{"formula": "triclinic Nb2S9", "sg": "No. 2", "xc": "ML-r²SCAN+rVV10", "effective mass of electrons [mₑ]": 2.14}
{"formula": "NiSi2/6H-SiC(0001) Schottky junction", "xc": "ML-r2SCAN", "γ_int [J m-2]": 1.57}
{"formula": "orthorhombic CrCoAlB2", "sg": "No. 38", "xc": "ML-r2SCAN", "ΔEf [eV per atom]": -0.33}
{"formula": "SrZrO3/PbTi0.5Ge0.5O3, (001) orientation, at the in-plane lattice constant of La0.5Y0.5Ga0.25Sc0.75O3", "xc": "an ML model of a dielectric-dependent hybrid with spin–orbit coupling", "remark": "this method failed a lab check", "CBM of PbTi0.5Ge0.5O3 relative to SrZrO3 [eV]": -1.32}